Machine-learning estimates, not calculations

According to surrogate HSE06 hybrid DFT, P on Si's site next to interstitial Li in diamond cubic Si in Fd-3m has a binding energy (positive if they attract) (P_Si(+1) + Li_i(+1) → P_Si–Li_i(+2)) of -0.55 eV.
According to estimated HSE06 hybrid DFT, Si on O's site next to W on Ga's site in beta-Ga2O3 in C2/m has a binding energy (positive if they attract) (Fermi level at the conduction band's bottom) of 1.31 eV.
According to ML-predicted HSE06 hybrid DFT, a pair made of N in an interstitial position and Ga-site Mn (Nᵢ–Mn_Ga) in cubic gallium monoarsenide has a binding energy (positive if they attract) (Fermi level at mid-gap) of 0.72 eV.
At the ML-predicted HSE06 hybrid DFT level, Ga on In's site next to Nb on In's site in bixbyite In2O3 in Ia-3 shows a binding energy (positive if they attract) (Ga_In(0) + Nb_In(+2) → Ga_In–Nb_In(+2)) of 0.12 eV.